These calculated values have been blurred a little, so none is exact.

Next is N in place of Ge or Si at the interface of Si on Si0.75Ge0.25(001) (1.66×10¹⁴ per cm²) (remark: another sort of site lies lower; the alloy is an ordered stand-in; a nearly equal site gives another shift), where approximate r2SCAN puts the solute segregation energy ΔE$_{seg}$ referenced to a bulk-like site in Si at about -0.13 eV.
With exchange and correlation described by approximate r2SCAN, the ΔE$_{seg}$ (In$_{0.5}$Ga$_{0.5}$As bulk → interface) for N in place of As at the interface of In0.5Al0.5As on In0.5Ga0.5As(001) (1.44×10¹⁴ per cm²) is -0.72 eV.
We consider lead substituted for germanium or silicon at the interface of Si$_{0.5}$Ge$_{0.5}$ grown on Si(001) (1.69×10¹⁴ per cm²) (remark: the alloy is an ordered stand-in), for which the approximate r2SCAN solute segregation energy ΔE$_{seg}$ referenced to a bulk-like site in Si is about -0.1 eV.
Result for the Bi-on-N substitutional defect at the interface of In$_{0.25}$Ga$_{0.75}$N on (0001)-oriented GaN (2.85×10¹⁴ per cm²), approximate HSE06 level, ΔE$_{seg}$ (GaN bulk → interface): -0.7 eV.
For Sc replacing Al, Ga or In at the interface of In$_{0.5}$Al$_{0.5}$P grown on (001) In$_{0.5}$Ga$_{0.5}$P (0.78×10¹⁴ per cm²), the approximate r2SCAN ΔE$_{seg}$ (In$_{0.5}$Ga$_{0.5}$P bulk → interface) is -0.03 eV.
When phosphorus substituted for germanium or silicon at the interface of Si$_{0.5}$Ge$_{0.5}$ grown on Si(110) (0.6×10¹⁴ per cm²) (remark: the alloy is an ordered stand-in) is treated with approximate r2SCAN, the solute segregation energy ΔE$_{seg}$ referenced to a bulk-like site in Si is about -0.04 eV.
The approximate r2SCAN value of the solute segregation energy ΔE$_{seg}$ referenced to a bulk-like site in Ge for Sn in place of Ge or Si at the interface of Ge on Si(110) (1.59×10¹⁴ per cm²) is about 0.00 eV.
With the approximate HSE06 functional, the solute segregation energy ΔE$_{seg}$ referenced to a bulk-like site in Si for the Si$_{0.5}$Ge$_{0.5}$/Si(111) heterojunction with H incorporated interstitially at the interface (1.95×10¹⁴ per cm²) (remark: the alloy is an ordered stand-in) works out to about -0.01 eV.
Within approximate HSE06, the solute segregation energy ΔE$_{seg}$ referenced to a bulk-like site in Si for a substitutional C impurity (Ge or Si site) at the Ge-on-Si(001) interface (1.69×10¹⁴ per cm²) comes to -0.07 eV.
Note on the Si$_{0.5}$Ge$_{0.5}$/Si(110) heterojunction with Cu incorporated interstitially at the interface (1.19×10¹⁴ per cm²) (remark: the alloy is an ordered stand-in): solute segregation energy ΔE$_{seg}$ referenced to a bulk-like site in Si with approximate HSE06 is 0.0 eV.
In the approximate r2SCAN description of Cd replacing Al or Ga at the interface of Al$_{0.25}$Ga$_{0.75}$As grown on GaAs(001) (0.78×10¹⁴ per cm²), the ΔE$_{seg}$ (GaAs bulk → interface) is about 0.0 eV.
In the approximate r2SCAN description of bismuth occupying the germanium site at the interface of GaAs grown on (110)-oriented germanium (1.46×10¹⁴ per cm²), the solute segregation energy ΔE$_{seg}$ referenced to a bulk-like site in Ge is 0.0 eV.
